Estimated by a model fitted to DFT

## Im-3m Na(100) on Pm-3m ZrRh3(100)
surrogate r2SCAN+rVV10 results
separation work: 1.54 J/m2

## Nb3Al2C(110) deposited on SrHg(110)
surrogate r2SCAN+rVV10 results
separation work: 2.05 J/m2